{"compound": "triclinic Ba2Na2NiO2Se2", "space_group": "P-1", "system": "Na vacancy (V_Na) diffusion, ion charge: 1, path: the easiest", "method": "ML-HSE06 on a learned potential's paths", "migration barrier [eV]": 0.48}
{"compound": "LaGaO3", "space_group": "Pm-3m", "system": "La migration by the interstitial mechanism, charge: 3, path: the easiest", "method": "ML-r2SCAN on a learned potential's paths", "migration barrier [eV]": 0.89}